K7Rb6Tl2F15 (P-1) by ML-r²SCAN+rVV10 => vib. free energy (200 K) -3.3 meV atom⁻¹
La2MgMnO6 (R-3) by ML-r²SCAN+U => vib. free energy (200 K) 52.5 meV atom⁻¹
PdSn₂F₈ (P2₁/c) by ML-DFT-r2SCAN => vib. free energy (200 K) 27.5 meV atom⁻¹
Al₂GeTe (I-42d) by ML-r²SCAN+rVV10 => vib. free energy (200 K) 16.0 meV atom⁻¹
Ag₆V₂O₅(PO₄)₂ (C2/c) by ML-DFT-r2SCAN => vib. free energy (200 K) 47.8 meV atom⁻¹
CdAu2O4 (I41/a) by ML-DFT-r2SCAN => vib. free energy (200 K) 45.7 meV atom⁻¹
Mn₂TaSe₄ (C2/m) by ML-DFT-r2SCAN => vib. free energy (200 K) -2.3 meV atom⁻¹
Li₃MoO₃(PO₄) (C2/m) by ML-DFT-r2SCAN => vib. free energy (200 K) 75.8 meV atom⁻¹